These calculated values have been blurred a little, so none is exact

[approximate HSE06] GaN, Mg–Al complex (MgGa–AlGa): association energy (energy cost of separating the pair) for neutral defects = 0.01 eV